Surrogate-model predictions

| Compound | Symmetry | Case | Functional | Remark | Result |
|---|---|---|---|---|---|
| HfO2 | Pca21 | P migration by the vacancy mechanism, polar orthorhombic, on O's site, paired with a vacancy of O, charge +1 | estimated DFT (r2SCAN) | - | migration barrier 1.68 eV |
| MgO | Fm-3m | In on Mg's site next to interstitial F | estimated hybrid DFT (HSE06) | shallow levels aren't counted | (0/1-) CTL above the VBM 6.33 eV |